| compound | space group | theory | remark | result |
|---|---|---|---|---|
| film of AuIn₂ on InAlAs₂ (110) | - | ML-r2SCAN with HSE06 band edges | this method failed a lab check | barrier height Φ_Bn 0.70 eV |
| BL MgCl₂ (SG #164) | - | ML-r2SCAN+rVV10 | this method failed a lab check | work of adhesion (W_ad) 0.168 J/m^2 |
| amorphous Al51Ca40Sr9 oxide | - | ML-r2SCAN+rVV10 | a learned potential made the glass | Young's modulus (Y) 89 GPa |
| trigonal Rb₂Y₇ | P3̄m1, No. 164 | ML-r2SCAN+rVV10 | - | formation energy per atom 0.14 eV atom⁻¹ |